| Formula | Space group | System | Method | Remark | Result |
|---|---|---|---|---|---|
| Ba0.5Sr0.5HfO3/K0.5Ag0.5NbO3, strained to SrTiO3 (001) | - | - | an ML model of a dielectric-dependent hybrid+SOC | this method failed a lab check | valence band offset ΔEv (positive if lower in K0.5Ag0.5NbO3) -0.74 eV |
| amorphous Si53B47 oxynitride with 47% N | - | - | ML-r²SCAN | a learned potential made the glass | low-frequency dielectric constant 5.00 |
| BPH | Cm, No. 8 | Si at the P position | an ML model of the study of a defect (r2SCAN+rVV10, against HSE06's band edges) | further charges may be stable | defect formation energy E_f (EF at midgap, most favorable chemical potentials) 0.75 eV |
| SiGe (Ge content 81.25%)/InAlP (In content 75%), strained to Si (001) | - | - | ML-HSE06+SOC | this method failed a lab check | conduction band offset ΔEc (positive if lower in Si0.1875Ge0.8125) 0.04 eV |
| TiTe deposited on 4H-SiC(000-1) | - | - | ML-r2SCAN with HSE06 band edges | this method failed a lab check | ΦBn 1.28 eV |
| ZrNi2Ga deposited on InGaP2(110) | - | - | ML-r²SCAN | - | interface energy 0.15 J/m^2 |
| ML ZrSe2 contacted by Td-MoTe2 | - | - | ML-r2SCAN+rVV10 with HSE06 band edges | this method failed a lab check | ΦBn 0.24 eV |
| ordered Mg0.25Cd0.75Te | I-42m, No. 121 | neutral Te vacancy, Te-rich | ML-r2SCAN+rVV10 | - | formation energy 3.00 eV |
| Sr3Li4Cu4 | Immm, No. 71 | (114) surface | an ML model of the study of adsorption in HSE06 (starting from r2SCAN's structures) | - | H adsorption energy (HSE06) -0.61 eV |
| AlP0.25Sb0.75/Si on In0.5625Ga0.4375P(110) | - | - | ML-HSE06+SOC | this method failed a lab check | valence band offset ΔEv (positive if lower in Si) 0.48 eV |
| emplectite BiCuS2(001) grown on trigonal AgScSe2(10-10) | - | - | ML-r2SCAN+rVV10 with HSE06 band edges | - | valence band offset ΔEv (positive if lower in AgScSe2) -0.64 eV |
| rutile-type RuO2(101)/tetragonal PbTiO3(100) | - | - | ML-r2SCAN+rVV10 with HSE06 band edges | this method failed a lab check | ΦBn 1.32 eV |
| Ra | Fm-3m, No. 225 | single germanium impurity atom | ML-r²SCAN | - | solution energy E_sol (elemental solute reference) -0.53 eV |
| ML α-In2Se3 (tetrahedral In down) contacted by In(001) | - | - | ML-r2SCAN+rVV10 | - | unrelaxed work of adhesion 0.29 J/m^2 |
| MgIn deposited on 6H-SiC(000-1) | - | - | ML-r²SCAN | - | interface energy 1.46 J/m^2 |
| orthorhombic Sr3GeO(100)/rhombohedral FeBO3(0001) stack | - | - | ML-r2SCAN+rVV10 | this method failed a lab check | interface separation energy 2.06 J/m^2 |
| amorphous SiO2/HfO2 interface modified by an oxide layer of 75 at.% Sc and 25 at.% In on a cation basis | - | - | ML-r²SCAN | a learned potential made the glass; this method failed a lab check; the HfO2 is largely crystalline | ΔVth -0.115 V |
| Ca3GaN3 | P63/m, No. 176 | Ga antisite on the Ca site | ML-HSE | further charges may be stable | (0/+1) defect level above the top of the valence band 1.72 eV |
| CaAl2Se4 | P21/c, No. 14 | Cd at the Al position | an ML model of the study of a defect (r2SCAN, against HSE06's band edges, with one trapped carrier's self-interaction removed) | further charges may be stable | defect formation energy E_f (EF at midgap, most favorable chemical potentials) 0.23 eV |
| Rb2ZrV4Ag2HgO15 | P21, No. 4 | - | ML-DD-r2SCANH with spin-orbit coupling | - | predicted band gap 4.58 eV |
| TaRu | Fd-3m, No. 227 | - | ML-r²SCAN | - | αV/3 at room temperature 6.6 ppm/K |
| amorphous W21Ge79 | - | - | ML-r2SCAN+rVV10 | a learned potential made the glass | density 7.87 g/cm3 |
| CaNb2C3 | C2/m, No. 12 | (11-3) surface | ML-r²SCAN | - | surface formation energy 1.08 J/m^2 |
| RuAl deposited on AlN(10-10) | - | - | ML-r²SCAN | - | interface energy 2.54 J/m^2 |
| Ga7Ti8VI48 | P21/m, No. 11 | - | ML-r2SCAN+U | - | rigidity modulus 4.86 GPa |
| TaSn2 deposited on AlP(001) | - | - | ML-r²SCAN | - | interface energy 1.10 J/m^2 |
| Sr3Cu2Ge2 | C2/m | - | ML-r²SCAN | - | bulk modulus K 40.6 GPa |
| amorphous Ti30P27Hf22Ta21 oxide | - | - | ML-r²SCAN | a learned potential made the glass | low-frequency dielectric constant 14.0 |
| amorphous germanium aluminum oxynitride (Al/(Ge+Al) = 0.13, N/(N+O) = 0.22) | - | - | ML-r2SCAN+rVV10 | a learned potential made the glass | formation energy -1.53 eV atom⁻¹ |
| LiF | R3m | at 300 K | ML-r²SCAN | - | lattice thermal conductivity without isotope scattering 14.9 W/mK |
| ZrAl3 deposited on InAs(001) | - | - | ML-r²SCAN | - | interface energy 0.75 J/m^2 |
| AlGaSb (Al content 37.5%)/InAs, strained to AlAs0.25Sb0.75 (001) | - | - | ML-HSE06+SOC | this method failed a lab check | valence band offset ΔEv (positive if lower in InAs) 0.50 eV |